Estimates, from a fitted model

ML-estimated bulk modulus K [gigapascals]
LaMn0.26Ga0.74O3 166
orthorhombic FeLa3S6 (Cmc21) 68
WF 95
W3Co2C 340
monoclinic AsIO2F8 (P21/c) 13.0
Ti3H4 133
Cu4Nb2O9 91
B0.67Pt1.6S0.4 209